Estimates, from a fitted model

# ML-estimated volume per atom [Å³ per atom]; ML-estimated energy of formation [eV/atom]; ML-estimated thermal conductivity [W m⁻¹ K⁻¹]; ML-estimated bulk modulus [GPa]
LiPH4C2O6: 10.0 -1.43 1.6 22.1
Sr2H4IF13: 12.7 -2.43 0.9 31.4
LiGa(GeO3)2: 10.9 -2.12 5.7 112
SrFe2Se4S12: 24 -0.40 1.4 21.2
RbCdZr0.85Hf0.15F7: 15.7 -3.39 1.0 38.9
Zn2SO3F2: 12.3 -1.94 2.0 56
AgTe4Al: 30 -0.30 0.73 30.4
Sr3Sn0.9Bi2.1Se8: 29 -1.14 0.46 41.4